Within ML-r²SCAN with hybrid band edges, amorphous Mg2Sc2O5 in contact with 1L-MoS2 (remark: a learned potential made the glass; this method failed a lab check) is found to have a conduction-band offset ΔE_c (insulator relative to the semiconductor) of 3.13 eV.
Within ML-r²SCAN with hybrid band edges, amorphous Sm2O3 on SiGe (remark: a learned potential made the glass; this method failed a lab check; 4f levels left out) is found to have a conduction-band offset ΔE_c (insulator relative to the semiconductor) of 1.77 eV.
Within ML-r²SCAN with hybrid band edges, amorphous AlN0.14O1.29 in contact with 4H-SiC (remark: a learned potential made the glass; this method failed a lab check) is found to have a conduction-band offset ΔE_c (insulator relative to the semiconductor) of 0.80 eV.
Within ML-r²SCAN with hybrid band edges, amorphous Sc0.8La0.2O1.5 in contact with SiGe (remark: a learned potential made the glass; this method failed a lab check) is found to have a conduction-band offset ΔE_c (insulator relative to the semiconductor) of 2.14 eV.